# Properties predicted by machine learning for materials that may not exist

Calculations on orthorhombic Sr2Ag3Ga intermetallic [Pmm2] with ML-DFT-r2SCAN yield a permittivity at 633 nm (ε1) of -8.8. Calculations on orthorhombic Er2Ni2Mn intermetallic [Cmmm] with ML-DFT-r2SCAN yield a colour CIELAB (L*) of 78.9. Calculations on orthorhombic lithium metaarsenate [Pnna] with ML-DFT-HSE06 yield a refractive index of 1.77. Calculations on triclinic KNaGa2Ti4O12 [P-1] with ML-r²SCAN+SOC yield a valence spin splitting of 0.00 meV.